Machine-learning estimates, not calculations

estimated HSE06 predicts that a complex of a single Mg atom replacing Ge and Co at an interstitial site at nearest-neighbour separation in alpha-quartz GeO2 (remark: shallow levels aren't counted) has a thermodynamic charge transition level (+2/+1) from the valence band of 1 eV.